Machine-learning estimates, not calculations

With ML-estimated HSE06, we obtain for the nearest-neighbour configuration of the Li_i defect and the Li_i defect in wurtzite ZnO (P63mc) a binding energy (attraction positive) for Li_i(+1) + Li_i(+1) → Li_i–Li_i(+2) of -0.32 eV.
With surrogate HSE06, we obtain for substitutional B on the Si site directly beside Cd at a site normally held by Si in α-quartz SiO2 a neutral binding energy of 1.72 eV.
Calculations on iodine in place of one oxygen atom beside carbon at an oxygen site in monoclinic ZrO2 with ML-estimated HSE06 yield a binding energy with the Fermi level at mid-gap of 0.25 eV.
Calculations on the Cu_i-Fe_i complex in monoclinic HfO2 with surrogate HSE06 yield a pair binding energy (Cu_i(+1) + Fe_i(+1) → Cu_i–Fe_i(+2)) of 0.11 eV.
Calculations on boron substituting for gallium next to potassium in place of one gallium atom in wurtzite GaN with surrogate HSE06 yield an energy lowering upon pairing, B_Ga(0) + K_Ga(-1) → B_Ga–K_Ga(-1) of 1.14 eV.
Calculations on Pd on the Si sublattice as a nearest neighbour of Cr at a site normally held by Si in diamond cubic Si with ML-HSE06 yield a binding energy of the pair in charge state +1 of 1 eV.
With ML-estimated HSE06, we obtain for a vacancy of O next to interstitial K in hexagonal La2O3 (P-3m1) a binding energy (positive if they attract) (v_O(+2) + K_i(+1) → v_O–K_i(+3)) of -0.05 eV.
Calculations on a single Zn atom replacing Ga with interstitial O as its nearest neighbour in In0.5Ga0.5As, with In and Ga in alternate (001) planes (the real alloy is mostly random) with surrogate HSE06 yield a defect-pair binding energy for Zn_Ga(-1) + O_i(0) → Zn_Ga–O_i(-1) of 0.01 eV.